ML estimates for real and hypothetical materials:

ML-r²SCAN+rVV10 with HSE06 band edges predicts that P at the Si position in Ag2MgSiTe4 (space group I-42m, #121) (under the most favorable growth conditions for the defect) (remark: further charges may be stable) has a formation energy with Fermi level in mid gap of 1.57 eV.
ML-r²SCAN with HSE06's shift predicts that amorphous Si87Mg13 oxynitride with 79% N (remark: a learned potential made the glass; this method failed a lab check) has a predicted Tauc gap of 4.76 eV.
ML-DFT (r2SCAN) gives Ag3GeCl2F6 (space group C2/m) a bulk modulus of 39.0 GPa.
ML-DFT (r2SCAN) predicts that CdGa2Se4 (space group I-4) has a mean linear thermal expansion at 300 K of 8.5 ppm/K.
ML-r²SCAN+rVV10 with HSE06 band edges predicts that hexagonal AlB2(10-12) on proustite Ag3AsS3(11-20) (remark: this method failed a lab check) has an electron barrier of 1.17 eV.
ML-r²SCAN+rVV10 gives the BaF2(111)/Au(111) interface (remark: this method failed a lab check) a work of separation of 0.44 J/m².
ML-hybrid DFT (HSE06) gives Y6MgO4(PO4)4 (space group P-1) an electronic permittivity of 3.12.
ML-DFT (r2SCAN) predicts that Sc2TiFe9 intermetallic (space group P4/mmm, #123) has a predicted band gap of 0.00 eV.
ML-DFT (r2SCAN) predicts that CsLaO8Te2 (space group P2/c, #13) has a hole mass of 5.0 m_e.
ML-r²SCAN+rVV10 with HSE06 band edges gives cubic LaPd3(110) on orthorhombic InVO4(011) (remark: this method failed a lab check) an electron barrier of 1.00 eV.
ML-DFT (r2SCAN) gives H26C20SN2O10 (space group P21/m, #11) a predicted band gap of 2.73 eV.
ML-r²SCAN with HSE06 band edges gives the interface between Hf2Ga3 and diamond(100) (remark: this method failed a lab check) an electron barrier of 3.91 eV.
ML-DFT (r2SCAN) gives a LuHf/amorphous SiO2 gate stack (remark: a learned potential made the glass; this method failed a lab check) an effective work function of 3.33 eV.
ML-r²SCAN on a learned potential's paths predicts that migration of the Cu vacancy in Ti2Co4Cu15 intermetallic (space group P42/mnm, #136) (path: the easiest) has a migration barrier of 0.67 eV.
ML-r²SCAN+rVV10 predicts that the Sc2Si2O7(111)/CoAl(110) interface (remark: this method failed a lab check) has a work of separation of 1.00 J/m².
ML-DD-r²SCANH gives As2C21Ga6N8Si21Th3 (space group Cmc21, #36) a predicted band gap of 1.59 eV.
ML-r²SCAN+rVV10 predicts that the V-terminated VB2(0001)/Pt(111) interface (remark: this method failed a lab check) has a work of separation of 5.94 J/m².
ML-DFT (r2SCAN) gives amorphous Si53Ti30Ga17 oxide (remark: a learned potential made the glass) a static dielectric constant of 7.5.
ML-DFT (r2SCAN) predicts that the (112) surface of Ni3Ag3Au2 (space group Pmmm) has a work function of 4.68 eV.
ML-DFT (r2SCAN) gives Mo3Si on amorphous Al2O3 with 4.5 O/nm² between them (remark: a learned potential made the glass) a unrelaxed work of separation of 2.17 J/m².
ML-DFT (r2SCAN) predicts that CsN2O8V (space group P21/c, #14) has an electronic permittivity of 2.58.
ML-r²SCAN with HSE06 band edges gives the interface between ZrIr3 and Ge(100) (remark: this method failed a lab check) an electron barrier of 0.51 eV.
ML-r²SCAN with HSE06 band edges predicts that Cl on O's site in Ag2PO3F (space group C2/c) (remark: further charges may be stable) has a transition level above valence band (+1/0) of 2.08 eV.
ML-HSE06 + spin-orbit coupling gives the In0.5Al0.375Ga0.125As/AlSb0.75As0.25 heterojunction on AlAs0.125Sb0.875(001) (remark: this method failed a lab check) a hole barrier from the first layer into the second of -0.13 eV.